Estimated by a model fitted to DFT

Task: estimate the ML-estimated DFT-HSE06 result for In on Hf's site next to Nb on Hf's site in HfO2 (Pca21) (remark: shallow levels aren't counted).
Answer: (-4/-3) defect level above the top of the valence band 5.85 eV